crystal; functional; remark; interfacial work of separation [J/m^2]
P4/mmm FePd(001) on Imma Ca3GeO(001); ML-r2SCAN+rVV10; this method failed a lab check; 1.79
Pnma Ni2Si(001) on I4/mmm CaO2(001); ML-r2SCAN+rVV10; this method failed a lab check; 4.87
Cr(110)/ZnSiN2(100) interface; ML-r2SCAN+rVV10; this method failed a lab check; 3.04
P4mm PbTiO3(210) on Fd-3m YPt2(100); ML-r2SCAN+rVV10; this method failed a lab check; 2.58